Surrogate-model predictions

Sodium in an interstitial position next to fluorine replacing oxygen (Na<sub>i</sub>–F<sub>O</sub>) in HfZrO<sub>4</sub> (Pc) (ordered mixed crystal) was studied in surrogate DFT-HSE06, where its binding energy (positive if they attract) (Fermi level at the conduction band's bottom) equals 0.78 eV.
Within ML-DFT-HSE06, N on C's site next to Se on Si's site in 4H-SiC (P63mc) is found to have a binding energy (positive if they attract) (between neutral defects) of 1.51 eV.
Within estimated DFT-HSE06, silicon replacing indium next to gallium replacing phosphorus (Si<sub>In</sub>–Ga<sub>P</sub>) in InP (remark: shallow levels aren't counted) is found to have a transition level above valence band (+1/0) of 0.56 eV.
Within ML-DFT-HSE06, titanium replacing zinc next to fluorine replacing oxygen (Ti<sub>Zn</sub>–F<sub>O</sub>) in ZnO is found to have a binding energy (positive if they attract) (F_O(+1) + Ti_Zn(+1) → F_O–Ti_Zn(+2)) of -0.71 eV.
Interstitial vanadium diffusion in Y<sub>3</sub>Al<sub>5</sub>O<sub>12</sub> (Ia-3d) (garnet, charge state +1) was studied in ML-estimated DFT-r2SCAN, where its migration barrier equals 0.99 eV.
Within ML-DFT-HSE06, sodium in an interstitial position next to gallium replacing tin (Na<sub>i</sub>–Ga<sub>Sn</sub>) in rutile SnO<sub>2</sub> (P4<sub>2</sub>/mnm) is found to have a binding energy (positive if they attract) (between neutral defects) of 2.87 eV.
Pt<sub>i</sub> diffusion in MgO (charge state 0) was studied in ML-DFT-r2SCAN, where its migration barrier equals 0.69 eV.
Tantalum replacing silicon next to phosphorus replacing silicon (Ta<sub>Si</sub>–P<sub>Si</sub>) in zircon-type HfSiO<sub>4</sub> was studied in ML-estimated DFT-HSE06, where its binding energy (positive if they attract) (Fermi level at the valence band's top) equals -0.22 eV.
Beryllium in an interstitial position next to niobium replacing zirconium (Be<sub>i</sub>–Nb<sub>Zr</sub>) in baddeleyite (ZrO<sub>2</sub>) was studied in ML-predicted DFT-HSE06, where its binding energy (positive if they attract) (Nb_Zr(+1) + Be_i(+2) → Nb_Zr–Be_i(+3)) equals -0.2 eV.
Within ML-estimated DFT-HSE06, iron in an interstitial position next to iron in an interstitial position (Fe<sub>i</sub>–Fe<sub>i</sub>) in cuprite Cu<sub>2</sub>O is found to have a binding energy (positive if they attract) (Fe_i(0) + Fe_i(0) → Fe_i–Fe_i(0)) of 0.25 eV.
Interstitial oxygen next to barium replacing hafnium (O<sub>i</sub>–Ba<sub>Hf</sub>) in monoclinic HfO<sub>2</sub> (P2<sub>1</sub>/c) was studied in estimated DFT-HSE06, where its binding energy (positive if they attract) (Ba_Hf(0) + O_i(0) → Ba_Hf–O_i(0)) equals 1.6 eV.
Within surrogate DFT-HSE06, oxygen in an interstitial position next to tin replacing gallium (O<sub>i</sub>–Sn<sub>Ga</sub>) in GaAs is found to have a binding energy (positive if they attract) (between neutral defects) of 0 eV.
Within estimated DFT-HSE06, niobium replacing titanium next to indium replacing titanium (Nb<sub>Ti</sub>–In<sub>Ti</sub>) in rutile (TiO<sub>2</sub>) (remark: shallow levels aren't counted) is found to have a transition level below conduction band (+2/+1) of 3.13 eV.
Na on In's site next to interstitial Fe in bixbyite In2O3 (Ia-3) was studied in ML-predicted DFT-HSE06 (remark: shallow levels aren't counted), where its transition level above valence band (+2/+1) equals 0.69 eV.
Within ML-estimated DFT-HSE06, chlorine in an interstitial position next to sodium replacing gallium (Cl<sub>i</sub>–Na<sub>Ga</sub>) in GaN is found to have a binding energy (positive if they attract) (Na_Ga(0) + Cl_i(+1) → Na_Ga–Cl_i(+1)) of 1.37 eV.
Tantalum replacing yttrium next to nitrogen replacing oxygen (Ta<sub>Y</sub>–N<sub>O</sub>) in cubic Y<sub>2</sub>O<sub>3</sub> (Ia-3) was studied in ML-DFT-HSE06, where its binding energy (positive if they attract) (N_O(-1) + Ta_Y(+2) → N_O–Ta_Y(+1)) equals 1.43 eV.